A fitted model's guesses for possibly hypothetical materials

| Compound | Space group | Case | Theory | Remark | Result |
|---|---|---|---|---|---|
| NiZn on InAlP2(110) | - | - | ML-r²SCAN | - | interface energy E_int 0.8 J m⁻² |
| Re3Ta–a-Al2O3 interface | - | - | ML-r²SCAN | a learned potential made the glass; this method failed a lab check | EWF 4.1 eV |
| RbAg4In8 intermetallic | #139 | - | ML-HSE06 | - | predicted bandgap 0.0 eV |
| CuLiSi2S4 | #121 | S-site vacancy (V(S)) | ML-DD-RSH-CAM | further charges may be stable | (0/−) CTL above the VBM 2.2 eV |